Surrogate-model predictions

compound & space group & system & theory & result \\
\hline
monoclinic HfO2 & - & first-neighbour pair formed by the As-on-O substitution and a single F interstitial & estimated HSE06 & association energy for As_O(+7) + F_i(-1) → As_O–F_i(+6) 2.77 eV \\
4H-SiC & P63mc & nearest-neighbor pair of a silicon vacancy and iron in place of one carbon atom & ML-estimated HSE06 & charge-conserving binding energy for Fe_C(+1) + v_Si(0) → Fe_C–v_Si(+1) 5.13 eV \\